Formula  Space group  Method  Rms Fermi velocity [×10⁵ m/s]
CoPd$_{2}$Rh$_{3}$  C2/m  ML-r2SCAN meta-GGA  3.52
Al$_{16}$Ir$_{7}$Sc$_{6}$  Fm-3m  ML-r2SCAN meta-GGA  2.50
CaNi5  Imma  ML-r2SCAN meta-GGA  3.27
B$_{2}$FeOs$_{4}$Sc$_{2}$W  P4/mbm  ML-r2SCAN meta-GGA  3.25
Ge$_{4}$Ir$_{3}$Mo$_{2}$Ru$_{3}$  Pmc2$_{1}$  ML-r2SCAN meta-GGA  2.72
Cs$_{3}$F$_{6}$Zn  Fm-3m  ML-r2SCAN meta-GGA  0.80
Ga$_{3}$RhSi$_{2}$SrY$_{2}$  Amm2  ML-r2SCAN meta-GGA  4.48
LaErMn8Se2S2  Cmce  ML-r2SCAN meta-GGA  1.86
Y3Sc7Zn4In6Pt18  P-1  ML-r2SCAN meta-GGA  4.59
As$_{4}$Cr$_{7}$  C2/m  ML-r2SCAN meta-GGA  1.95
Al$_{6}$Ge$_{2}$Pt  P-62m  ML-r2SCAN meta-GGA  8.3
Bi$_{4}$Cs$_{4}$K  C2/m  ML-r2SCAN+rVV10  2.62
YRh4Ga6  P-6m2  ML-r2SCAN meta-GGA  5.40
Rh2GeSb  Pmn21  ML-r2SCAN meta-GGA  7.44
Ir$_{3}$La$_{8}$PtSr$_{4}$  C2/m  ML-r2SCAN meta-GGA  2.59
Au$_{5}$Fe$_{8}$Pd$_{5}$SiZn  P1  ML-r2SCAN meta-GGA  4.88
N$_{3}$NiTa$_{2}$  P6$_{3}$/mcm  ML-r2SCAN meta-GGA  3.40
MgNi$_{4}$Pd$_{3}$  R-3m  ML-r2SCAN meta-GGA  4.01
Fe$_{14}$Ga$_{2}$Ni$_{7}$P$_{8}$V$_{6}$  P4/mmm  ML-r2SCAN meta-GGA  1.65
Cr$_{4}$Sb$_{3}$V$_{2}$  P-3m1  ML-r2SCAN meta-GGA  2.50
Ag$_{2}$HfSn  P4/mmm  ML-r2SCAN meta-GGA  5.89
Hf2CoP  P21/m  ML-r2SCAN meta-GGA  3.10
Cu$_{2}$Pd$_{9}$Sb  P4/mmm  ML-r2SCAN meta-GGA  2.80
K3CePd2Se6  C2/m  ML-r2SCAN meta-GGA  1.59
Y2Ni2Ga3  C2/m  ML-r2SCAN meta-GGA  4.30
CoInZn$_{3}$  Cmcm  ML-r2SCAN meta-GGA  5.19
AlIn$_{3}$Sr$_{3}$Zr  I-4m2  ML-r2SCAN meta-GGA  3.10
AgHf$_{4}$In$_{2}$Ir$_{25}$Zr$_{6}$  P-3m1  ML-r2SCAN meta-GGA  3.16
RhRuSi$_{2}$  Cm  ML-r2SCAN meta-GGA  5.10
TcW$_{3}$  Fm-3m  ML-r2SCAN meta-GGA  6.78
Al$_{34}$Ba$_{2}$BiLa  R3m  ML-r2SCAN meta-GGA  6.06
AsCoY$_{2}$  Amm2  ML-r2SCAN meta-GGA  2.55